ML estimates for materials that may not exist

crystal; symmetry; system; theory; remark; result
C11H13OF4Cl; P1, #1; -; ML-r²SCAN+rVV10; -; effective mass of a hole (m*h) 12 m₀
BaRh6Ga12; R-3m, #166; -; ML-r2SCAN meta-GGA; -; plasma energy ħω_p 2.9 eV
I-43m Pd16S7(110) on Fm-3m Ir2P(100); -; -; ML-r²SCAN+rVV10; this method failed a lab check; ideal work of separation 3.7 J/m²
NaC2FeO6; P2_1/c, #14; (11-3) surface, from the bulk band edges; ML-HSE06 hybrid DFT; -; ionization potential (IP) 8.2 eV
YNi3S4; Pm-3n, #223; (100) surface; ML-r²SCAN+rVV10; -; E_surf 1.1 J/m²
CuTaO4; C2, #5; -; ML-r2SCAN meta-GGA; -; heat of formation -2.0 eV/atom
V(110) on ZnGa2O4(001) (spinel structure); -; -; ML-r²SCAN+rVV10; this method failed a lab check; ideal work of separation 2.5 J/m²
Cu3SiO5; P1, #1; (121) surface, from the bulk band edges; ML-HSE06 hybrid DFT; -; ionization potential (IP) 7.3 eV
tantalum silicon aluminum oxynitride glass (Ta0.65Si0.19Al0.16O1.392N0.569); -; -; ML-r2SCAN meta-GGA; a learned potential made the glass; static relative permittivity εr 16
Ca2Ta2Rh3; P4mm, #99; -; ML-r2SCAN meta-GGA; -; plasma energy ħω_p 3.1 eV
Ba5Hf2S11; P-1, #2; -; ML-r²SCAN+D4; -; elastic shear modulus 22 GPa
Ga2Ge2SSe; R3m, #160; -; ML-HSE06 hybrid DFT; -; predicted VBM–CBM gap 1.2 eV
Cu2Pd3Te4; P-3m1, #164; (0001) surface; ML-r²SCAN+rVV10; -; work function Φ 4.9 eV
C12H14O6; P2_1/c, #14; hydrogen vacancy (Va_{H}) diffusion, ion charge: 2, path: the easiest; ML-HSE06 on a learned potential's paths; -; activation energy for migration 0.7 eV
Ge0.46Se0.31Te0.2Si0.03 glass; -; -; an ML model of a learned potential; -; dens. 4.8 g cm⁻³
Sn2Te6AsP; R-3, #148; -; ML-r²SCAN+rVV10; -; directionally averaged lattice thermal conductivity κl at 300 K for a monoisotopic composition (Peierls–Boltzmann equation, r2SCAN) 0.8 W/(m K)
interface of GaAs with AlGaAs (Al fraction 0.1875), coherently strained to (110)-oriented GaP; -; -; ML-HSE06 with spin–orbit coupling; this method failed a lab check; CBM of Al0.1875Ga0.8125As relative to GaAs 0.0 eV
ZnCd2Cu6Ge3Te6Se6; C2/m, #12; Mg_{Cu}, at the chemical potential limit most favorable to the defect; ML-r²SCAN+rVV10 with HSE06 band edges; further charges may be stable; defect formation energy at mid-gap 0.8 eV
Bi(0001)/PbWO4(001) stack; -; -; ML-r²SCAN+rVV10 with HSE06 band edges; -; electron injection barrier 1.1 eV
film of WN on GaN(10-10); -; -; ML-r2SCAN meta-GGA; -; interfacial energy σ 0.0 J/m²
BaMg3(GeS3)4; R32, #155; Va_{S}; ML-r²SCAN with HSE06 band edges; further charges may be stable; transition level ε(-/0) measured from the VBM 2.7 eV
Mn3Si on a-SiO2; -; -; ML-r2SCAN meta-GGA; a learned potential made the glass; rigid work of separation 0.8 J/m²
TmLi2O6; P-1; -; ML-r²SCAN+U; -; elastic shear modulus 41 GPa
Al impurity in Mo at T = 550 K; -; -; ML-r2SCAN meta-GGA; -; free energy of solute segregation to grain boundaries -0.2 eV
WRu2Pt; P4/mmm, #123; -; ML-r2SCAN meta-GGA; -; plasma energy ħω_p 5.8 eV
BaGe(PO4)2; I-4, #82; -; ML-r²SCAN+rVV10; -; predicted VBM–CBM gap 5.2 eV
silicon tantalum oxynitride glass (Si0.8Ta0.2O1.887N0.142); -; -; an ML model of a learned potential; -; dens. 3.3 g cm⁻³
La2MgMnO6; R-3, #148; -; ML-r2SCAN meta-GGA; without LO-TO splitting; highest optical phonon frequency at Γ 711 1/cm
tetragonal CuAl2(101) contact to cubic InP(111)B; -; -; ML-r²SCAN+rVV10 with HSE06 band edges; this method failed a lab check; electron injection barrier 0.5 eV
interface of SrHf0.25Ge0.75O3 with Sr0.5Ca0.5Sn0.25Ti0.75O3, coherently strained to (001)-oriented LaScO3; -; -; an ML model of a dielectric-dependent hybrid with spin–orbit coupling; this method failed a lab check; CBM of Sr0.5Ca0.5Sn0.25Ti0.75O3 relative to SrHf0.25Ge0.75O3 -0.3 eV
Na6GeTe3Pd3S5; Pc, #7; -; ML-r2SCAN meta-GGA; -; ε_elec from r2SCAN 7.1
Ga4SiO8; C2/m, #12; H_{i}, at the chemical potential limit most favorable to the defect; ML-r²SCAN with HSE06 band edges; further charges may be stable; defect formation energy at mid-gap 0.3 eV